formula  space group  theory  remark  result
hafnium-boron glass (57 at.% Hf and 43 at.% B)  -  ML-DFT (r2SCAN)  a learned potential made the glass  average bond distance 2.718 angstrom
BaSi2O5  Cmcm  ML-r2SCAN shifted to the HSE06 gap  -  ideal solar cell efficiency for a 0.5 μm thick absorber with direct absorption only 0.0 %